Properties predicted by machine learning for possibly hypothetical materials (not simulated directly):

When nickel vacancy diffusion in Ni2CoTe2 in P63/mmc, hexagonal (path: the easiest) is calculated with ML-r2SCAN+rVV10 on a learned potential's paths, the migration barrier is 1.4 eV. When TiZr2N2(01-15) in R-3m, rhombohedral is calculated with an ML model of the study of adsorption in HSE06 (starting from r2SCAN+rVV10's structures), the ΔE_ads(CO) at the HSE06 level is -2.6 eV. We ran ML-r2SCAN+rVV10 with HSE06 band edges on Cmcm HfSi2(010) on Pmc21 AlGaN2(100) [wurtzite (11-20)] (remark: this method failed a lab check) and found that its Schottky barrier height for electrons is 1.5 eV. When Ra3Re2MoO9 in C2/m, monoclinic is calculated with ML-r2SCAN+U, the B0 is 166 GPa.